orthorhombic Ag1 W3 (space group Immm), (001) slab | ML-r2SCAN | workfunction 4.09 eV
monoclinic Rb4 S2 Se1 Zn1 (space group P2_1/c) | ML-HSE06 | predicted electronic band gap 2.88 eV
SiO2 with a TiSb metal gate | ML-r2SCAN (remark: a learned potential made the glass; this method failed a lab check) | EWF 4.31 eV
monoclinic Cu1 Rh2 Y2 (space group C2/c), (100) slab | ML-r2SCAN | workfunction 3.25 eV
bilayer Ta3GeTe6 | ML-r²SCAN+rVV10 (remark: this method failed a lab check) | W_sep 0.364 J/m2
orthorhombic Bi1 Cu1 S3 Sr1 (space group Cmcm), (011) slab, from the bulk band edges | ML-r²SCAN+rVV10 | ionisation energy 5.24 eV
As(01-12)/1L PtS2 | ML-r²SCAN+rVV10 | unrelaxed separation energy per unit area 0.37 J/m2
hexagonal O7 W3 Zn1 (space group P6_3) | ML-r²SCANh | static relative permittivity 14.5
orthorhombic La3 O3 Sb1 (space group Fmmm) | ML-r2SCAN (remark: without LO-TO splitting) | highest optical phonon frequency at Γ 478 cm⁻¹
cubic Na2Te(110)/rhombohedral GaF3(10-11) stack, lattice match 2 | ML-r²SCAN+rVV10 (remark: this method failed a lab check) | ideal work of separation 1.17 J/m2
Al(C) alloy at 900 K | ML-r2SCAN | intergranular segregation free energy -0.45 eV
Cs2CrF5 (space group P4/mmm) | ML-r²SCAN+U | formation energy -3.11 eV atom⁻¹
hexagonal K1 Li1 Sn2 Te3 (space group P6_3/mmc) | ML-r²SCANh | high-frequency dielectric constant 10.6
Cd(0001) in contact with rhombohedral trifluoride-structured AlF3(11−20) | ML-r²SCAN+rVV10 (remark: this method failed a lab check) | ideal work of separation 0.22 J/m2
amorphous Zr84Se16 oxide | ML-r²SCAN with HSE06's shift (remark: a learned potential made the glass; this method failed a lab check) | predicted Tauc gap 4.67 eV
cubic AlP(110) deposited on rhombohedral Y6WO12(11-20) | ML-r²SCAN+rVV10 with HSE06 band edges | valence band offset (AlP relative to Y6WO12) 0.83 eV
cubic MgAg(110) on top of rhombohedral BiAlO3(11-20) | ML-r²SCAN+rVV10 with HSE06 band edges (remark: this method failed a lab check) | n-type SBH 0.52 eV
tetragonal Al1 Ba3 Cl1 Po4 (space group I4/mcm), neutral chlorine vacancy defect (Vac(Cl)), chlorine chemical potential at its upper limit | ML-r²SCAN+rVV10 | formation energy 4.56 eV
NaHF2 (space group R-3m) | ML-HSE06 | predicted electronic band gap 9.52 eV
trigonal C3 Cd2 Ti4 (space group P-3m1), (10-11) slab | ML-RPBE | C adsorption energy (RPBE) 2.09 eV
monoclinic Ga9 Lu3 O42 Pa2 Sc12 Sr1 (space group P2_1/m) | ML-HSE06 (remark: without LO-TO splitting) | highest optical phonon frequency at Γ 774 cm⁻¹
Nb/β-Ga2O3(100) metal-semiconductor junction | ML-r²SCAN with HSE06 band edges (remark: this method failed a lab check) | n-type SBH 0.23 eV
monoclinic Ba1 Ca2 Nb4 O13 (space group P2_1/c), (012) slab | ML-r2SCAN | ionisation energy 6.53 eV
tetragonal Bi2 In1 Sr1 (space group I4/mcm) | ML-r²SCAN+rVV10 | predicted electronic band gap 0.00 eV